ML-r2SCAN+rVV10 with HSE06 band edges gives Ta(110) on Sc₂O₃(110) an electron barrier of 1.5 eV.

ML-r2SCAN+rVV10 with HSE06 band edges gives Dy substituting for Pt in platinum(IV) sulfide (P-3m1) (remark: further charges may be stable; 4f levels left out) a transition level above valence band (0/-1) of 0.1 eV.

ML-r2SCAN+rVV10 with HSE06 band edges gives the Pd(110)–1L-PtS₂ interface (remark: this method failed a lab check) an electron barrier of 1.2 eV.

ML-r2SCAN+U gives BaMn(MoO4)2 (P-3) a mean electron effective mass of 6 electron masses.